Estimates for ideal, clean interfaces

Ni3Si (100)/IrGe (001) stack by estimated r2SCAN+rVV10 -> work of separation (WoS) 3.86 J m-2
P42/nmc Zn3P2(001) on P-43m Cu3TaSe4(100) by estimated r2SCAN+rVV10 -> work of separation (WoS) 0.78 J m-2
Fddd Sc2S3(001) on F-43m YNiBi(110) by estimated r2SCAN+rVV10 -> work of separation (WoS) 1.03 J m-2
ZrS3 (001)/Ge (100) stack by estimated r2SCAN+rVV10 -> work of separation (WoS) 0.61 J m-2
Cu (100)/Zr (10-11) stack by estimated r2SCAN+rVV10 -> work of separation (WoS) 3.65 J m-2
TbMg (100)/Mo (100) stack by estimated r2SCAN+rVV10 -> work of separation (WoS) 3.31 J m-2
Ti (10-10)/Fe3Al2Si4 (010) stack by estimated r2SCAN+rVV10 -> work of separation (WoS) 4.39 J m-2
HfMo2 (110)/KMgF3 (110) stack by estimated r2SCAN+rVV10 (remark: this method failed a lab check: work of separation) -> work of separation (WoS) 1.18 J m-2
AlGaAs2 (100) [zincblende (110)]/ZrSe3 (101) stack by estimated r2SCAN+rVV10 -> work of separation (WoS) 0.48 J m-2
NiAl (110)/ilmenite-type ZnTiO3 (0001) interface by estimated r2SCAN+rVV10 (remark: this method failed a lab check: a work of adhesion's change between two substrates) -> interfacial cleavage energy 1.21 J m-2
Lu (10-10)/Sb2TeSe2 (0001) stack by estimated r2SCAN+rVV10 (remark: this method failed a lab check: work of separation) -> work of separation (WoS) 2.43 J m-2
HfH2 (112)/SiO2 (001) [P41212] stack by estimated r2SCAN+rVV10 (remark: this method failed a lab check: work of separation) -> work of separation (WoS) 2.36 J m-2